{"compound": "Y9Mg2Sc3Ir6", "space_group": "#11", "method": "ML-DFT-r2SCAN", "resistivity times mean free path along worst axis [×10⁻¹⁶ Ω m²]": 40.4}
{"compound": "Sc18Ge6SbTe9P4", "space_group": "#139", "method": "ML-DFT-r2SCAN", "resistivity times mean free path along worst axis [×10⁻¹⁶ Ω m²]": 98}
{"compound": "HfGaMn4", "space_group": "#187", "method": "ML-DFT-r2SCAN", "resistivity times mean free path along worst axis [×10⁻¹⁶ Ω m²]": 45.7}
{"compound": "In2BiS", "space_group": "#123", "method": "ML-r2SCAN+rVV10", "resistivity times mean free path along worst axis [×10⁻¹⁶ Ω m²]": 19.7}
{"compound": "Ti4NiRh", "space_group": "#123", "method": "ML-DFT-r2SCAN", "resistivity times mean free path along worst axis [×10⁻¹⁶ Ω m²]": 23.1}
{"compound": "Y2TaNbSi2", "space_group": "#115", "method": "ML-DFT-r2SCAN", "resistivity times mean free path along worst axis [×10⁻¹⁶ Ω m²]": 57}
{"compound": "SrZnAgTe2", "space_group": "#119", "method": "ML-r2SCAN+rVV10", "resistivity times mean free path along worst axis [×10⁻¹⁶ Ω m²]": 76}
{"compound": "Ru2Ni5Pt", "space_group": "#55", "method": "ML-DFT-r2SCAN", "resistivity times mean free path along worst axis [×10⁻¹⁶ Ω m²]": 12.2}
{"compound": "La3Ca5S8", "space_group": "#166", "method": "ML-DFT-r2SCAN", "resistivity times mean free path along worst axis [×10⁻¹⁶ Ω m²]": 26.3}
{"compound": "W3PdB3", "space_group": "#63", "method": "ML-DFT-r2SCAN", "resistivity times mean free path along worst axis [×10⁻¹⁶ Ω m²]": 19.6}
{"compound": "KNi2Se2", "space_group": "#139", "method": "ML-DFT-r2SCAN", "resistivity times mean free path along worst axis [×10⁻¹⁶ Ω m²]": 127}
{"compound": "Ti5Sn2Sb2", "space_group": "Cmce", "method": "ML-DFT-r2SCAN", "resistivity times mean free path along worst axis [×10⁻¹⁶ Ω m²]": 53}
{"compound": "Ir3Ga2Si2", "space_group": "R-3m", "method": "ML-DFT-r2SCAN", "resistivity times mean free path along worst axis [×10⁻¹⁶ Ω m²]": 22.3}
{"compound": "LiMn11Zn3N18", "space_group": "#107", "method": "ML-DFT-r2SCAN", "resistivity times mean free path along worst axis [×10⁻¹⁶ Ω m²]": 220}
{"compound": "BaSrCa2In4", "space_group": "#166", "method": "ML-DFT-r2SCAN", "resistivity times mean free path along worst axis [×10⁻¹⁶ Ω m²]": 21.2}
{"compound": "Mg6Ge9Pt4Rh8", "space_group": "#6", "method": "ML-DFT-r2SCAN", "resistivity times mean free path along worst axis [×10⁻¹⁶ Ω m²]": 41.7}